A fitted model's guesses for materials that may not exist (not first-principles results)

At the ML-r2SCAN+U level, Mn4OF6 in P42/nmc (at 300 K) shows a heat capacity weighted anharmonic linewidth percent of frequency of 4.35.
At the ML-HSE06 + spin-orbit coupling level, ZnTe/CdTe on ZnTe(001) shows a predicted second layer's gap of 1.13 eV.
According to ML-r2SCAN, orthorhombic NiFeKO3 in Pna21 has a gap slope with pressure of -12 meV/GPa.
According to ML-r2SCAN+rVV10, tetragonal ScLa4N5 in I4/mmm has a Young's modulus of 177 GPa.